a-Ti-Si-Al-O (cation ratio Ti:Si:Al = 60:20:20) / ML-r²SCAN (remark: a learned potential made the glass) / predicted band gap (tail states included) 2.9 eV
a-Si30.8La3.6Ta1.4O51.3N12.8 / ML-HSE06 (remark: a learned potential made the glass) / predicted band gap (tail states included) 4.4 eV
amorphous As15Sb15Ge13Se49S8 / ML-HSE06 (remark: a learned potential made the glass) / predicted gap without tail states 2.2 eV
a-Si-Mg-Ti-O (cation ratio Si:Mg:Ti = 50:35:15) / ML-r²SCAN (remark: a learned potential made the glass) / predicted band gap (tail states included) 3.2 eV